Estimated by a model fitted to DFT

NbSb$_{2}$(20$\bar{1}$)/HoMg(100) interface; ML-r2SCAN+rVV10; W$_{sep}$: 2.57 J/m^2
LuMg(111)/Sr$_{3}$P$_{2}$O$_{8}$(0001) interface; ML-r2SCAN+rVV10 (remark: this method failed a lab check: work of separation); W$_{sep}$: 1.47 J/m^2